tetragonal NiLi6O4 [No. 137], T = 300 K
functional: ML-r2SCAN+U
lattice thermal conductivity κ_pure of isotopically pure material: 6 W m-1 K-1

orthorhombic In2AgAsTe2 [No. 40], T = 300 K
functional: ML-r2SCAN+rVV10
lattice thermal conductivity κ_pure of isotopically pure material: 1.6 W m-1 K-1

orthorhombic BaRbAsO4 [No. 62], T = 300 K
functional: ML-r2SCAN meta-GGA
lattice thermal conductivity κ_pure of isotopically pure material: 1.0 W m-1 K-1

Sr3AlP3 [P63/m]
functional: ML-r2SCAN+rVV10
lattice contribution to the thermal conductivity at room temperature (directional average, single isotope per element, r2SCAN + BTE): 3 W m-1 K-1

hexagonal VLiSe2 [No. 194], T = 300 K
functional: ML-r2SCAN meta-GGA
lattice thermal conductivity κ_pure of isotopically pure material: 6 W m-1 K-1

tetragonal Be8SiC5 [No. 115], temperature: 300
functional: ML-r2SCAN meta-GGA
lattice contribution to the thermal conductivity at room temperature (directional average, single isotope per element, r2SCAN + BTE): 36 W m-1 K-1

orthorhombic CuLaSrN2 [No. 63], T = 300 K
functional: ML-r2SCAN meta-GGA
lattice thermal conductivity κ_pure of isotopically pure material: 5 W m-1 K-1

hexagonal InMnLa3Se7 [No. 173], T = 300 K
functional: ML-r2SCAN+rVV10
lattice thermal conductivity κ_pure of isotopically pure material: 1.0 W m-1 K-1

orthorhombic GeOsS [No. 19], T = 300 K
functional: ML-r2SCAN+rVV10
lattice thermal conductivity κ_pure of isotopically pure material: 19 W m-1 K-1

Ca6Te5Se [C2/m], at 300 K
functional: ML-r2SCAN+rVV10
lattice thermal conductivity κ_pure of isotopically pure material: 6 W m-1 K-1

tetragonal CoNiMg6O8 [No. 123], T = 300 K
functional: ML-r2SCAN+U
lattice thermal conductivity κ_pure of isotopically pure material: 33 W m-1 K-1

monoclinic Cu2La2O5 [No. 15], T = 300 K
functional: ML-r2SCAN+U
lattice thermal conductivity κ_pure of isotopically pure material: 4 W m-1 K-1

monoclinic C7H14O6 [No. 5]
functional: ML-r2SCAN meta-GGA
lattice contribution to the thermal conductivity at room temperature (directional average, single isotope per element, r2SCAN + BTE): 1.7 W m-1 K-1

rhombohedral BiLa3S6 [No. 148], T = 300 K
functional: ML-r2SCAN+rVV10
lattice thermal conductivity κ_pure of isotopically pure material: 2.4 W m-1 K-1

monoclinic C6H8KNO4 [No. 15], temperature: 300
functional: ML-r2SCAN meta-GGA
lattice contribution to the thermal conductivity at room temperature (directional average, single isotope per element, r2SCAN + BTE): 1.1 W m-1 K-1

orthorhombic CoCaAgO4 [No. 74], T = 300 K
functional: ML-r2SCAN+U
lattice thermal conductivity κ_pure of isotopically pure material: 6 W m-1 K-1

monoclinic Mn2Gd2O7 [No. 4], T = 300 K
functional: ML-r2SCAN+U
lattice thermal conductivity κ_pure of isotopically pure material: 5 W m-1 K-1

triclinic Ba2TiSiBi2O9 [No. 2], T = 300 K
functional: ML-r2SCAN meta-GGA
lattice thermal conductivity κ_pure of isotopically pure material: 1.3 W m-1 K-1

tetragonal Be2SiTe4 [No. 121], T = 300 K
functional: ML-r2SCAN+rVV10
lattice thermal conductivity κ_pure of isotopically pure material: 13 W m-1 K-1

Y3Fe9Sb4As36Ir5 [R-3], temperature: 300
functional: ML-r2SCAN meta-GGA
lattice contribution to the thermal conductivity at room temperature (directional average, single isotope per element, r2SCAN + BTE): 2.1 W m-1 K-1

tetragonal Hf2PbSiO8 [No. 121], T = 300 K
functional: ML-r2SCAN meta-GGA
lattice thermal conductivity κ_pure of isotopically pure material: 4 W m-1 K-1

triclinic ScMnSm2O6 [No. 2], T = 300 K
functional: ML-r2SCAN+U
lattice thermal conductivity κ_pure of isotopically pure material: 4 W m-1 K-1

monoclinic BiAgB5O4F13 [No. 8], temperature: 300
functional: ML-r2SCAN meta-GGA
lattice contribution to the thermal conductivity at room temperature (directional average, single isotope per element, r2SCAN + BTE): 0.8 W m-1 K-1

tetragonal Bi4Na5Si4O16F [No. 82], T = 300 K
functional: ML-r2SCAN meta-GGA
lattice thermal conductivity κ_pure of isotopically pure material: 1.1 W m-1 K-1